NaAgAl2S4 in I-4, (112) surface by ML-r2SCAN+rVV10 -> surface energy σ 0.77 J m⁻²
AcSn₆As₂P₃Pd₁₁ in Cmcm by ML-r2SCAN -> predicted E_gap 0.00 eV
(101) ZrO₂ surface in P4₃2₁2, from the bulk band edges by ML-HSE06 -> ionization energy 8.15 eV
Ca₄Pt₂Sb₅ in P2/m by ML-r2SCAN+rVV10 -> heat of formation -0.90 eV per atom
(201̄) CuIn₂AsTe₂ surface in Cm by ML-r2SCAN+rVV10 -> ionization energy 4.88 eV
YbNiAlGe2 in I-4m2 by ML-r2SCAN -> incompressibility 97 GPa
amorphous B55N26H19 at 2.401 g/cm³ by ML-r2SCAN+rVV10 (remark: a learned potential made the glass) -> Young's modulus of elasticity 311 GPa
Be₂Te₇I₆ in Pnnm by ML-r2SCAN+rVV10 -> heat of formation -0.29 eV per atom